# Predictions of a model fitted to DFT for possibly hypothetical materials (not calculations)

The Lu–Sc antisite pair in lutetium scandate (P6₃/mmc, No. 194) (charge: 0) was studied in ML-DFT-r2SCAN, where its close anti-site pair energy equals 0.61 eV. Within ML-DFT-HSE06, substitutional Sb on the Te site (SbTe) in BaGeTeO₆ (P312, No. 149) (remark: further charges may be stable) is found to have an E(0/−1) - E_VBM of 1.25 eV.